Within ML-r2SCAN, Pt5Ta2GeB2 [P4/mbm, No. 127] is found to have a density of states at the Fermi energy of 0.501 per eV per atom.

Within ML-r2SCAN+U, Cu2GePaO6 [P1] is found to have an electron density-of-states effective mass of 10.4 m0.

A neutral chlorine vacancy in AuAgK2Cl6 [I4/mmm, No. 139] (Cl-rich) was studied in ML-r2SCAN+rVV10, where its change in total magnetic moment equals 1.03 μB.

Within ML-r2SCAN+U, CrCdAgF6 [P-31c, No. 163] is found to have a F_vib including zero-point energy at 298 K of 2 meV per atom.